## interface of β-Al1.25Ga0.75O3 with β-Al0.75Ga1.25O3 on β-Al0.75In0.25GaO3(010)
an ML model of a dielectric-dependent hybrid+SOC results
remark: this method failed a lab check
VBO (first layer − the second layer): -0.1 eV